Estimates, from a fitted model

ML-estimated electrical resistivity [μΩ cm]:
CsMn₂Bi₂ (I4/mmm): 290
LaPt2P2: 63
Sc(Ga₃Ru)₄: 120
Ba₄Ag₃Si₂₀: 120
NbSnAs: 240
TaB2Os3: 54
Ca₃N: 14
NdGa₁₂Os₄: 140
EuNi₀.₂Os₃.₈Sb₁₂: 310
La₂C₂.₉₀₁₇N₀.₀₂₉₃: 240
EuNiBi3: 100
TlSb2 (P6/mmm): 120